Machine-learning estimates, not calculations

- Au(111) (Fm-3m)/LuIr<sub>2</sub>(100) (Fd-3m) junction: estimated r2SCAN+rVV10 work of separation W<sub>sep</sub> 2.96 J m⁻²
- TaON(100) (P2<sub>1</sub>/c)/HfO<sub>2</sub>(100) (Pca2<sub>1</sub>) junction: estimated r2SCAN+rVV10 work of separation W<sub>sep</sub> 3.11 J m⁻²
- I4/mmm Sm2O2Te(103) on Pm-3m BaSnO3(110): estimated r2SCAN+rVV10 work of separation W<sub>sep</sub> 1.54 J m⁻²
- MoC(11-20) (P-6m2)/HfSi(210) (Pnma) junction: estimated r2SCAN+rVV10 work of separation W<sub>sep</sub> 3.69 J m⁻²
- BaSe<sub>3</sub>(100) (P-42<sub>1</sub>m)/KYS<sub>2</sub>(0001) (R-3m) junction: estimated r2SCAN+rVV10 work of separation W<sub>sep</sub> 0.4 J m⁻²
- Cmcm HfTe5(021) on Fm-3m Li3Sb(110): estimated r2SCAN+rVV10 (remark: this method failed a lab check: work of separation) work of separation W<sub>sep</sub> 0.65 J m⁻²
- Fd-3m NdMg2(111) on Fd-3m YPt2(111): estimated r2SCAN+rVV10 work of separation W<sub>sep</sub> 3.1 J m⁻²
- Ti(0001) (P6<sub>3</sub>/mmc)/LuIr<sub>2</sub>(111) (Fd-3m) junction: estimated r2SCAN+rVV10 work of separation W<sub>sep</sub> 5.59 J m⁻²
- InF<sub>3</sub>(10-14) (R-3c)/NaNO<sub>3</sub>(10-14) (R-3c) junction: estimated r2SCAN+rVV10 work of separation W<sub>sep</sub> 0.96 J m⁻²
- Ti<sub>5</sub>Si<sub>3</sub>(10-10) (P6<sub>3</sub>/mcm)/YH<sub>2</sub>(110) (Fm-3m) junction: estimated r2SCAN+rVV10 work of separation W<sub>sep</sub> 2.31 J m⁻²
- CaF<sub>2</sub>(110) (Fm-3m)/PbS(100) (Fm-3m) junction: estimated r2SCAN+rVV10 work of separation W<sub>sep</sub> 0.44 J m⁻²
- C(0001) (P6<sub>3</sub>/mmc)/ZrCl<sub>2</sub>(0001) (R3m) junction: estimated r2SCAN+rVV10 (remark: this method failed a lab check: work of separation) work of separation W<sub>sep</sub> 0.22 J m⁻²
- PtCoO<sub>2</sub>(0001) (R-3m)/RbTbSe<sub>2</sub>(0001) (R-3m) junction: estimated r2SCAN+rVV10 (remark: this method failed a lab check: work of separation) work of separation W<sub>sep</sub> 1.14 J m⁻²
- MoN(11-20) (P6<sub>3</sub>mc)/ZrRh<sub>3</sub>(111) (Pm-3m) junction: estimated r2SCAN+rVV10 work of separation W<sub>sep</sub> 4.36 J m⁻²
- ZrW<sub>2</sub>(111) (Fd-3m)/Mg(0001) (P6<sub>3</sub>/mmc) junction: estimated r2SCAN+rVV10 work of separation W<sub>sep</sub> 3.54 J m⁻²
- Au(100) (Fm-3m)/LaSeF(10-14) (P6<sub>3</sub>/mmc) junction: estimated r2SCAN+rVV10 (remark: this method failed a lab check: work of separation) work of separation W<sub>sep</sub> 1.05 J m⁻²
- ZrTe(10-10) (P-6m2)/Ru<sub>5</sub>Si<sub>3</sub>(100) (Pbam) junction: estimated r2SCAN+rVV10 work of separation W<sub>sep</sub> 2.04 J m⁻²
- Hf<sub>3</sub>AlN(001) (Cmcm)/ScRh<sub>3</sub>(100) (Pm-3m) junction: estimated r2SCAN+rVV10 work of separation W<sub>sep</sub> 5.58 J m⁻²
- ThN(111) (Fm-3m)/GaSe(0001) (P6<sub>3</sub>/mmc) junction: estimated r2SCAN+rVV10 (remark: this method failed a lab check: work of separation) work of separation W<sub>sep</sub> 1.96 J m⁻²
- V<sub>2</sub>AlC(0001) (P6<sub>3</sub>/mmc)/Co<sub>2</sub>Si(001) (Pnma) junction: estimated r2SCAN+rVV10 work of separation W<sub>sep</sub> 5.27 J m⁻²
- P63/mmc Tm(0001) on Fm-3m Rb2PtCl6(111): estimated r2SCAN+rVV10 (remark: this method failed a lab check: work of separation) work of separation W<sub>sep</sub> 2.27 J m⁻²
- Na(100) (Im-3m)/PbS(100) (Fm-3m) junction: estimated r2SCAN+rVV10 (remark: this method failed a lab check: work of separation) work of separation W<sub>sep</sub> 0.56 J m⁻²
- YI<sub>3</sub>(0001) (R-3)/PbF<sub>2</sub>(111) (Fm-3m) junction: estimated r2SCAN+rVV10 work of separation W<sub>sep</sub> 0.28 J m⁻²
- Ca-terminated CaTiO<sub>3</sub>(010) (orthorhombic perovskite type) covered by Ag(001): estimated r2SCAN+rVV10 (remark: this method failed a lab check: a work of adhesion's change between two substrates) work of separation W<sub>sep</sub> 0.72 J m⁻²